Surrogate-model predictions for known or invented materials (not first-principles results):

## (111)-oriented orthorhombic Ti3Mo13 surface (Amm2, #38)
ML-r²SCAN results
specific surface energy: 3.12 J/m^2

## Pr2SnSi2S8 (Cc)
ML-PBEsol results
rigidity modulus: 16.4 GPa

## monoclinic Sr29La2O32 (C2, #5)
ML-HSEsol results
estimated band gap: 4.81 eV

## B2O3-K2O glass (molar ratio 66:34)
ML-r²SCAN results
remark: a learned potential made the glass
ε(0): 5.76